Values estimated by a neural network for possibly hypothetical materials (not calculations).

Within ML-r2SCAN + spin-orbit coupling, NaAgHfS3 (space group No. 11) is found to have a r2SCAN band gap with spin-orbit coupling of 1.24 eV. Within ML-r2SCAN + spin-orbit coupling, CsNa5Br6 (space group No. 12) is found to have a r2SCAN band gap with spin-orbit coupling of 4.72 eV.